Machine-learning estimates, not calculations

We ran surrogate r2SCAN+rVV10 on a ZnGeO<sub>3</sub>(0001) [R-3]/Bi<sub>2</sub>GeTe<sub>4</sub>(0001) [R-3m] stack and found that its work of separation is 0.4 J/m². When an AlSb(100) [F-43m]/Ba<sub>2</sub>SnO<sub>4</sub>(001) [I4/mmm] stack is calculated with surrogate r2SCAN+rVV10, the work of separation is 1.4 J/m². We ran surrogate r2SCAN+rVV10 on a KTaO<sub>3</sub>(110) [Pm-3m]/Ba<sub>2</sub>MgWO<sub>6</sub>(100) [Fm-3m] stack and found that its work of separation is 1.2 J/m². We ran surrogate r2SCAN+rVV10 on a Pd(111) [Fm-3m]/SnWO<sub>4</sub>(010) [Pnna] stack (remark: this method failed a lab check: work of separation) and found that its work of separation is 1.4 J/m². We ran surrogate r2SCAN+rVV10 on a MgAg(111) [Pm-3m]/Re(10-10) [P6<sub>3</sub>/mmc] stack and found that its work of separation is 2.9 J/m². When a BaZnF<sub>4</sub>(010) [Cmc2<sub>1</sub>]/RbH(110) [Fm-3m] stack is calculated with surrogate r2SCAN+rVV10, the work of separation is 0.8 J/m². When the baddeleyite-structured HfO<sub>2</sub>(001)/Na(110) interface is calculated with surrogate r2SCAN+rVV10 (remark: this method failed a lab check: a work of adhesion's change between two substrates), the work of separation is 0.9 J/m². When a PtIn<sub>2</sub>(110) [Fm-3m]/TiGe<sub>2</sub>(010) [Fddd] stack is calculated with surrogate r2SCAN+rVV10, the work of separation is 1.8 J/m². When a Pa(110) [I4/mmm]/CuAl(10-1) [C2/m] stack is calculated with surrogate r2SCAN+rVV10, the work of separation is 3 J/m². When P63/mmc Nb2GaC(0001) on Pm-3n Nb3Sn(110) is calculated with surrogate r2SCAN+rVV10, the work of separation is 4.6 J/m². When a LuIr<sub>2</sub>(100) [Fd-3m]/AlP(110) [F-43m] stack is calculated with surrogate r2SCAN+rVV10 (remark: this method failed a lab check: work of separation), the work of separation is 2.5 J/m². We ran surrogate r2SCAN+rVV10 on Cmcm YSi(010) on R-3m KErS2(10-14) (remark: this method failed a lab check: work of separation) and found that its work of separation is 1.3 J/m². When a NbAu<sub>2</sub>(10-10) [P6/mmm]/RbSmSe<sub>2</sub>(10-14) [R-3m] stack is calculated with surrogate r2SCAN+rVV10 (remark: this method failed a lab check: work of separation), the work of separation is 1.8 J/m². We ran surrogate r2SCAN+rVV10 on a Mg(10-10) [P6<sub>3</sub>/mmc]/SrPd<sub>5</sub>(11-21) [P6/mmm] stack and found that its work of separation is 2.9 J/m². When a CoGa(110) [Pm-3m]/CaF<sub>2</sub>(110) [Fm-3m] stack is calculated with surrogate r2SCAN+rVV10 (remark: this method failed a lab check: work of separation), the work of separation is 0.6 J/m². When a Cu<sub>2</sub>GeTe<sub>3</sub>(010) [Imm2]/Bi<sub>4</sub>Se<sub>3</sub>(0001) [R-3m] stack is calculated with surrogate r2SCAN+rVV10, the work of separation is 0.3 J/m². We ran surrogate r2SCAN+rVV10 on a Ti<sub>5</sub>Te<sub>4</sub>(100) [I4/m]/CuAlS<sub>2</sub>(110) [I-42d] stack (remark: this method failed a lab check: work of separation) and found that its work of separation is 0.6 J/m². When a VB(010) [Cmcm]/YPd<sub>3</sub>(111) [Pm-3m] stack is calculated with surrogate r2SCAN+rVV10, the work of separation is 3.6 J/m². When a La(0001) [P6<sub>3</sub>/mmc]/TaN(11-20) [P-6m2] stack is calculated with surrogate r2SCAN+rVV10, the work of separation is 3 J/m². We ran surrogate r2SCAN+rVV10 on P63/mmc TiSe(10-10) on Pm-3m HfRu(110) and found that its work of separation is 2.3 J/m². When a Lu(10-10) [P6<sub>3</sub>/mmc]/RuSi(100) [P2<sub>1</sub>3] stack is calculated with surrogate r2SCAN+rVV10 (remark: this method failed a lab check: work of separation), the work of separation is 3.9 J/m². We ran surrogate r2SCAN+rVV10 on a Hf(0001) [P6<sub>3</sub>/mmc]/LaYO<sub>3</sub>(100) [Pnma] stack (remark: this method failed a lab check: work of separation) and found that its work of separation is 2.2 J/m². We ran surrogate r2SCAN+rVV10 on a Ti<sub>3</sub>InN(100) [Pm-3m]/ThNi<sub>2</sub>(10-11) [P6/mmm] stack and found that its work of separation is 3.1 J/m². When a MoGe<sub>2</sub>(001) [Pnma]/ZrO<sub>2</sub>(001) [P4<sub>2</sub>/nmc] stack is calculated with surrogate r2SCAN+rVV10 (remark: this method failed a lab check: work of separation), the work of separation is 1.5 J/m². We ran surrogate r2SCAN+rVV10 on an YZn(110) [Pm-3m]/FeNi<sub>3</sub>(100) [Pm-3m] stack and found that its work of separation is 3.6 J/m². When a RbNdSe<sub>2</sub>(0001) [R-3m]/Si<sub>3</sub>N<sub>4</sub>(10-10) [P6<sub>3</sub>/m] stack is calculated with surrogate r2SCAN+rVV10, the work of separation is 0.8 J/m². When a LaH<sub>2</sub>(111) [Fm-3m]/CaGeN<sub>2</sub>(110) [I-42d] stack is calculated with surrogate r2SCAN+rVV10 (remark: this method failed a lab check: work of separation), the work of separation is 1.9 J/m². We ran surrogate r2SCAN+rVV10 on F-43m CdS(100) on P-4m2 AlInP2(001) [zincblende (100)] and found that its work of separation is 2.1 J/m². We ran surrogate r2SCAN+rVV10 on a Pd<sub>2</sub>Si(0001) [P-62m]/Sb<sub>2</sub>Te(0001) [P-3m1] stack and found that its work of separation is 1.3 J/m². When a Tc(0001) [P6<sub>3</sub>/mmc]/MoSe<sub>2</sub>(0001) [P6<sub>3</sub>/mmc] stack is calculated with surrogate r2SCAN+rVV10 (remark: this method failed a lab check: work of separation), the work of separation is 1.4 J/m². We ran surrogate r2SCAN+rVV10 on an Ag<sub>2</sub>F(10-10) [P-3m1]/SrN<sub>6</sub>(001) [Fddd] stack (remark: this method failed a lab check: work of separation) and found that its work of separation is 0.8 J/m². We ran surrogate r2SCAN+rVV10 on a HfIr<sub>3</sub>(110) [Pm-3m]/NdS<sub>2</sub>(100) [P2<sub>1</sub>/c] stack (remark: this method failed a lab check: work of separation) and found that its work of separation is 2.5 J/m².